# Values estimated by a neural network for possibly hypothetical materials (not first-principles results)

1. O3 P2 Ti3 (C2/m): ML-HSE estimated band gap 0.00 eV
2. Y2CrP4O16 (I41/a): ML-HSE estimated band gap 2.06 eV
3. GdTiO3 (Pnma): ML-HSE estimated band gap 2.01 eV
4. Li2 Rb1 S6 Sc3 (C2/m): ML-HSE estimated band gap 2.62 eV
5. Br2 Cs1 S3 (P-1): ML-HSE estimated band gap 2.59 eV
6. Ag2 P1 Ru1 Te4 (I-42m): ML-HSEsol estimated band gap 0.00 eV
7. Ge1 Hg1 S1 Se2 (Cmcm): an ML model of an optimally tuned hybrid with spin-orbit coupling estimated band gap 1.77 eV
8. Br1 H3 I2 O3 Sr3 (P3_1): ML-HSE estimated band gap 4.93 eV
9. C12H15FN2O4 (C2): ML-HSE estimated band gap 4.80 eV
10. Cu6 In4 O15 Zr3 (Fm-3m): ML-HSE estimated band gap 1.91 eV
11. Hf11 N12 (P-1): ML-HSE estimated band gap 0.00 eV
12. B7 Fe2 Mn2 Si1 (Pmmm): ML-HSE estimated band gap 0.00 eV
13. Ni1 Se12 Te4 Tl2 (P-4b2): ML-HSE estimated band gap 0.79 eV
14. Ca7HgC8N16 (C2): an ML model of an optimally tuned hybrid estimated band gap 4.62 eV
15. Mg1 S4 Zn3 (Pmn2_1): ML-HSE estimated band gap 3.73 eV
16. O6 Sr3 W1 (C2/m): ML-GW (G₀W₀@r2SCAN) estimated band gap 4.93 eV
17. C2H5N5 (P2_1/c): ML-HSE estimated band gap 5.49 eV
18. Ga1 Li1 O5 Ti1 (Cmme): ML-HSE06+D3 estimated band gap 4.34 eV
19. Al1 Mg1 Rb1 Sb2 (C2/m): ML-HSE estimated band gap 1.35 eV
20. Sr7H9C12N17 (I4/mcm): ML-HSEsol estimated band gap 4.87 eV
21. Ca4 Hf1 Ir1 O8 (Pbam): ML-HSE estimated band gap 1.65 eV
22. Sr9Ru16O48(O2)2 (P-1): ML-HSE estimated band gap 1.46 eV
23. Co2 Ga1 W1 (P4/mmm): ML-HSE estimated band gap 0.00 eV
24. Br1 Ce2 Cl1 O2 (P4/nmm): ML-HSE estimated band gap 3.14 eV